Machine-learning estimates, not calculations

According to surrogate r2SCAN meta-GGA, diffusion of Ga-site B via Ga vacancies in GaSb (q=+1) has a migration barrier of 2.03 eV. According to surrogate HSE06 hybrid DFT, a Si atom occupying an In lattice site next to the In self-interstitial in c-In2O3 has an E_bind (Fermi energy at mid-gap, > 0 is attractive) of 0.07 eV. According to ML-estimated HSE06 hybrid DFT, a Ba atom occupying a Ti lattice site next to a F atom occupying an O lattice site in rutile TiO2 (remark: shallow levels aren't counted) has a (+2/+1) CTL above the VBM of 0.34 eV. At the surrogate HSE06 hybrid DFT level, a Sc atom occupying a Si lattice site next to a C monovacancy in 3C-SiC (space group F-43m) (remark: shallow levels aren't counted) shows a (+1/0) CTL above the VBM of 1.65 eV. According to surrogate HSE06 hybrid DFT, Pt on Si's site next to interstitial Cl in diamond cubic Si (space group Fd-3m) has an E_bind (Pt(Si)^{-1} + Cl(i)^{+1} → (Pt(Si)-Cl(i))^{0}, > 0 is attractive) of 1.23 eV. At the surrogate HSE06 hybrid DFT level, a Ca atom occupying an Al lattice site next to a Mo atom occupying an Al lattice site in alpha-Al2O3 (remark: shallow levels aren't counted) shows a (+2/+1) CTL above the VBM of 2.1 eV. According to ML-estimated HSE06 hybrid DFT, a C atom occupying an O lattice site next to a Ga atom occupying a Ce lattice site in fluorite CeO2 (remark: shallow levels aren't counted) has a (−1/−2) CTL above the VBM of 2.87 eV. According to ML-HSE06 hybrid DFT, a K atom occupying a Si lattice site next to the vanadium interstitial in zinc-blende Si0.5Ge0.5 (an ordered alloy) (remark: shallow levels aren't counted) has a (0/−1) CTL above the VBM of 0.57 eV. According to ML-estimated HSE06 hybrid DFT, the Co interstitial next to the vanadium interstitial in monoclinic HfO2 (space group P21/c) has an E_bind (Co(i)^{+1} + vanadium(i)^{0} → (Co(i)-vanadium(i))^{+1}, > 0 is attractive) of 0.52 eV. According to ML-predicted HSE06 hybrid DFT, a Cu atom occupying a Cd lattice site next to a Cd monovacancy in CdTe (remark: shallow levels aren't counted) has a (−1/−2) CTL below the CBM of 0.65 eV. At the ML-HSE06 hybrid DFT level, a Fe atom occupying a Ga lattice site next to the Ni interstitial in β-Ga2O3 (space group C2/m) shows an E_bind (Fe(Ga)^{0} + Ni(i)^{+1} → (Fe(Ga)-Ni(i))^{+1}, > 0 is attractive) of 0.3 eV. According to surrogate HSE06 hybrid DFT, Ta on Zr's site next to a vacancy of Zr in ZrSiO4 (space group I41/amd) has an E_bind (neutral pair from neutral constituents, > 0 is attractive) of 4 eV. According to ML-predicted HSE06 hybrid DFT, a La atom occupying a Si lattice site next to the Cr interstitial in Si2N2O (space group Cmc21) (remark: shallow levels aren't counted) has a (0/−1) CTL above the VBM of 4.52 eV. At the ML-predicted HSE06 hybrid DFT level, P on Zr's site next to Y on Zr's site in monoclinic ZrO2 (space group P21/c) shows an E_bind (P(Zr)^{+1} + Y(Zr)^{0} → (P(Zr)-Y(Zr))^{+1}, > 0 is attractive) of 0.76 eV. According to estimated HSE06 hybrid DFT, a Li atom occupying a Mo lattice site next to an O atom occupying a S lattice site in 2H-MoS2 has an E_bind (Fermi energy at mid-gap, > 0 is attractive) of 0.73 eV. According to estimated HSE06 hybrid DFT, a Be atom occupying a Si lattice site next to the O self-interstitial in quartz (SiO2) (space group P3221) (remark: shallow levels aren't counted) has a (+1/0) CTL above the VBM of 1.15 eV.